Crystal, Space group, Method, Remark, Result
non-crystalline Ni29Y13P58, -, ML-r²SCAN, a learned potential made the glass, per-atom formation energy -0.61 eV/atom
trigonal InCd6Ba2, P-3m1, ML-r²SCAN+rVV10, -, shear modulus 11.2 GPa